Output of a DFT surrogate for known or invented materials (not simulated directly):

| Crystal | Space group | Case | Theory | Remark | Result |
|---|---|---|---|---|---|
| Ge₁₁Sb₁₈As₇Se₆₄ glass | - | - | ML-r²SCAN+D3 | a learned potential made the glass | formation energy -0.1 eV/atom |
| W₅Se₆₄S₃₁ glass | - | - | ML-r²SCAN+rVV10 | a learned potential made the glass | formation energy 0.0 eV/atom |
| Zr₂₁Lu₆C₂₆ | No. 225 | - | ML-r²SCAN | - | bulk modulus 203 GPa |
| Na2ZrSiO5 | P21/c | - | ML-r²SCAN | - | energy of formation -3.0 eV/atom |
| Hf₂N₃ | No. 206 | - | ML-r²SCAN | - | plasma frequency 2.6 eV |
| HgCoF5 | P21/c | neutral F vacancy, F-rich | ML-r²SCAN+U | - | defect formation energy 2.5 eV |
| NbS₃ | No. 14 | copper interstitial, growth conditions most conducive to defect formation | ML-r²SCAN+rVV10 with HSE06 band edges | further charges may be stable | formation energy with Fermi level in mid gap 0.9 eV |
| FeMn₂Sc₃Mg₂C₂ | No. 5 | - | ML-r²SCAN | - | predicted band gap 0.0 eV |
| K4Sn2GeSi | I-4 | (001) surface | ML-RPBE | - | adsorption energy of H by RPBE 0.2 eV |
| Mg₀.₅₂Ge₀.₄₈O₀.₆₂₁N₀.₅₇₃ glass | - | - | ML-r²SCAN | a learned potential made the glass | static dielectric constant 11 |
| amorphous Ta47As42Sc11 oxide | - | - | ML-r²SCAN | a learned potential made the glass | formation energy -2.6 eV/atom |
| NiNbZrY | No. 6 | - | ML-r²SCAN | - | plasma frequency 2.8 eV |